ML estimates for materials that may not exist (not calculations):

crystal; space group; functional; smallest eigenvalue of the unscreened plasma frequency tensor [eV]
SnCu; #191; ML-r2SCAN meta-GGA; 6.97
La3Ag4AsPd6; Pm; ML-r2SCAN meta-GGA; 2.01
Al3ZnBa4; #139; ML-r2SCAN meta-GGA; 2.90
Rh4Fe; #12; ML-r2SCAN meta-GGA; 3.44
Rh6MoMg; #123; ML-r2SCAN meta-GGA; 4.70
Pd3Y4Sb8; #121; ML-r2SCAN+rVV10; 1.93
Zn12Cu5Sc2; #166; ML-r2SCAN meta-GGA; 4.30
In2CoTe4; #156; ML-r2SCAN+rVV10; 0.53